Machine-learning estimates, not calculations

Task: estimate the estimated r2SCAN+rVV10 result for trigonal MgCl₂(0001) with a hexagonal NbAu₂(10-10) overlayer (remark: this method failed a lab check: work of separation).
Answer: work of separation 0.3 J m⁻²

Task: estimate the estimated r2SCAN+rVV10 result for P63/mmc Os(0001) on P63/mmc Ti3SiC2(0001).
Answer: work of separation 5.67 J m⁻²

Task: estimate the estimated r2SCAN+rVV10 result for α-Al(100) with an orthorhombic PtGe₂(010) overlayer.
Answer: work of separation 2.04 J m⁻²

Task: estimate the estimated r2SCAN+rVV10 result for CrB-type TaB(111) with a cubic HfRu(110) overlayer.
Answer: work of separation 4.88 J m⁻²

Q: What does estimated r2SCAN+rVV10 give for Pd(001)/Bi₂O₃(−101) (remark: this method failed a lab check: a work of adhesion's change between two substrates)?
A: The work of separation is 1.24 J m⁻².

Task: estimate the estimated r2SCAN+rVV10 result for trigonal CaCd₂As₂(10-11) with a face-centered cubic Rh(111) overlayer (remark: this method failed a lab check: work of separation).
Answer: work of separation 2.1 J m⁻²

Task: estimate the estimated r2SCAN+rVV10 result for hexagonal CrSb(0001) with a tetragonal Ni₃P(110) overlayer.
Answer: work of separation 2.79 J m⁻²

Task: estimate the estimated r2SCAN+rVV10 result for cubic Pd₁₆S₇(110) with a FeB-type TiB(001) overlayer.
Answer: work of separation 4.01 J m⁻²

Task: estimate the estimated r2SCAN+rVV10 result for R-3m Ba3As2O8(0001) on P-3m1 MgCl2(0001).
Answer: work of separation 0.23 J m⁻²

Task: estimate the estimated r2SCAN+rVV10 result for Fd-3m Bi2Ru2O7(100) on I4/mmm Ba2ZrS4(001) (remark: this method failed a lab check: work of separation).
Answer: work of separation 1.2 J m⁻²

Q: What does estimated r2SCAN+rVV10 give for tetragonal MnAl(001) with a cubic YB₁₂(111) overlayer?
A: The work of separation is 5.05 J m⁻².

Q: What does estimated r2SCAN+rVV10 give for rhombohedral double perovskite Ba₂BiSbO₆(11-20) with a cubic Fe₃O₄(100) overlayer (remark: this method failed a lab check: work of separation)?
A: The work of separation is 1.31 J m⁻².

Q: What does estimated r2SCAN+rVV10 give for orthorhombic Ta₃S₂(010) with a cubic Ir(100) overlayer?
A: The work of separation is 1.78 J m⁻².

Q: What does estimated r2SCAN+rVV10 give for tetragonal K₂PtCl₄(001) with a hexagonal YGa₂(0001) overlayer (remark: this method failed a lab check: work of separation)?
A: The work of separation is 2.33 J m⁻².

Q: What does estimated r2SCAN+rVV10 give for rhombohedral KYS₂(10-14) with a pyrite-type PdAs₂(110) overlayer (remark: this method failed a lab check: work of separation)?
A: The work of separation is 0.53 J m⁻².

Q: What does estimated r2SCAN+rVV10 give for hexagonal LaSeF(10-10) with a hexagonal Ru(10-10) overlayer (remark: this method failed a lab check: work of separation)?
A: The work of separation is 0.83 J m⁻².

Task: estimate the estimated r2SCAN+rVV10 result for body-centered cubic Mo(110) with a MAX-phase Ti₂GaN(0001) overlayer.
Answer: work of separation 5.73 J m⁻²

Q: What does estimated r2SCAN+rVV10 give for cubic GaAs(110) with a rhombohedral Zr₃O(0001) overlayer (remark: this method failed a lab check: work of separation)?
A: The work of separation is 2.82 J m⁻².

Q: What does estimated r2SCAN+rVV10 give for cubic SiC₂N₄(110) with a cubic SrHg(110) overlayer (remark: this method failed a lab check: work of separation)?
A: The work of separation is 1.18 J m⁻².

Q: What does estimated r2SCAN+rVV10 give for orthorhombic Cu₃Sn(001) with a cubic LaPd₃(100) overlayer?
A: The work of separation is 2.83 J m⁻².

Q: What does estimated r2SCAN+rVV10 give for cubic Sc₃InN(100) with a face-centered cubic Pt(100) overlayer?
A: The work of separation is 5.04 J m⁻².

Task: estimate the estimated r2SCAN+rVV10 result for tetragonal MnIr(110) with a hexagonal LaZn₅(10-10) overlayer.
Answer: work of separation 3.56 J m⁻²

Q: What does estimated r2SCAN+rVV10 give for Pm-3m Ni3Si(100) on P63/mmc Ti(0001)?
A: The work of separation is 5.77 J m⁻².

Task: estimate the estimated r2SCAN+rVV10 result for orthorhombic BaAg₂(121) with a CsCl-type VTc(110) overlayer.
Answer: work of separation 2.15 J m⁻²